Estimates for ideal, clean interfaces

* cubic PrMg(100)/tetragonal Ca2ZnN2(001) interface: surrogate r2SCAN+rVV10 (remark: this method failed a lab check: work of separation) work of separation 1.4 J/m²
* tetragonal ZnAl2Se4(100)/tetragonal SrWO4(001) interface: surrogate r2SCAN+rVV10 work of separation 0.3 J/m²
* cubic YH2(110)/tetragonal Cu2WS4(001) interface: surrogate r2SCAN+rVV10 (remark: this method failed a lab check: work of separation) work of separation 1.1 J/m²
* Pmn21 Ag3AsS4(010) on Fm-3m Mg2Si(111): surrogate r2SCAN+rVV10 work of separation 1.2 J/m²
* Pd(111) on Si-ended CoSi(111) (FeSi structure): surrogate r2SCAN+rVV10 (remark: this method has passed no lab check, and failed one on pairs that react) work of separation 4 J/m²
* rhombohedral PtCoO2(0001)/rhombohedral ZnGeO3(0001) interface: surrogate r2SCAN+rVV10 (remark: this method failed a lab check: work of separation) work of separation 2.8 J/m²
* P63/mmc Mo2GaC(10-10) on I4/mmm NbPd3(112): surrogate r2SCAN+rVV10 work of separation 2.5 J/m²
* Pnma SrCaGe(100) on R-3m Th3N4(0001): surrogate r2SCAN+rVV10 work of separation 0.7 J/m²